Neural-network predictions for real and hypothetical materials (not calculations):

ML-r²SCAN+rVV10 run on film of molybdenum (110) on Pb-terminated lead titanate (100) (remark: this method failed a lab check) finished: work of separation = 1.28 J/m²
ML-r²SCAN with HSE06 band edges run on Ta2Co/CdZnTe2 (110) interface (remark: this method failed a lab check) finished: electron barrier = 0.42 eV
ML-r2SCAN run on ScAl3Mo2O12 (space group P1, no. 1) finished: shear modulus = 65 GPa
ML-HSE06 run on Li3Mn8O16 (space group Pm, no. 6) finished: energy of formation = -1.91 eV per atom